Surrogate-model predictions (not simulated directly).

At the ML-r²SCAN+rVV10 level, orthorhombic InGaSe2S (space group Cmc2_1) (at 300 K) shows a lattice thermal conductivity of 3.9 W/(m K).
At the ML-DFT-r2SCAN level, NaLaO2 (space group C2/c) (at 300 K) shows a lattice thermal conductivity of 2.70 W/(m K).
At the ML-DFT-r2SCAN level, orthorhombic TlVGa4O8 (space group Pma2) (at 300 K) shows a lattice thermal conductivity of 1.32 W/(m K).
At the ML-DFT-r2SCAN level, K6Si4TeS13 (space group Fmm2) (at 300 K) shows a lattice thermal conductivity of 0.45 W/(m K).
At the ML-DFT-r2SCAN level, tetragonal SrZnAsF (space group P4/nmm) (at 300 K) shows a lattice thermal conductivity of 4.5 W/(m K).
At the ML-r²SCAN+rVV10 level, monoclinic Ba3Sr2CaS6 (space group C2/m) (at 300 K) shows a lattice thermal conductivity of 4.5 W/(m K).
At the ML-DFT-r2SCAN level, tetragonal Y2PdO4 (space group P4/ncc) (at 300 K) shows a lattice thermal conductivity of 8.8 W/(m K).
According to ML-DFT-r2SCAN, tetragonal LaPdPaO6 (space group P-4) (at 300 K) has a lattice thermal conductivity of 3.8 W/(m K).
At the ML-DFT-r2SCAN level, CaSiO3 (space group Pm-3m) (at 300 K) shows a lattice thermal conductivity of 20.0 W/(m K).
According to ML-DFT-r2SCAN, orthorhombic barium fluoride phosphate (Ba5(PO4)3F) (space group Cmcm) (at 300 K) has a lattice thermal conductivity of 1.04 W/(m K).
At the ML-r²SCAN+U level, monoclinic Ti2TaO6 (space group C2/m) (at 300 K) shows a lattice thermal conductivity of 7.0 W/(m K).
According to ML-DFT-r2SCAN, Mg2Pt3O8 (space group P63mc) (at 300 K) has a lattice thermal conductivity of 23.5 W/(m K).
According to ML-r²SCAN+rVV10, monoclinic BeCdTeO (space group Cc) (at 300 K) has a lattice thermal conductivity of 4.1 W/(m K).
At the ML-DFT-r2SCAN level, Sr2Ca4H17Ru2Rh (space group P213) (at 300 K) shows a lattice thermal conductivity of 2.22 W/(m K).
At the ML-DFT-r2SCAN level, monoclinic Al2MoO4(TeO3) (space group P2_1) (at 300 K) shows a lattice thermal conductivity of 5.0 W/(m K).
At the ML-r²SCAN+U level, monoclinic Sb2CoRhO6 (space group P2_1/c) (at 300 K) shows a lattice thermal conductivity of 3.7 W/(m K).